Estimates for ideal, clean interfaces

cubic YP(100) with a cubic NbN(100) overlayer was studied in estimated r²SCAN+rVV10, where its work of interfacial separation equals 1.35 J m⁻².

Within estimated r²SCAN+rVV10, P42/n Hf3Ge(100) on P21/c Pd7Se2(10-1) is found to have a work of interfacial separation of 4.58 J m⁻².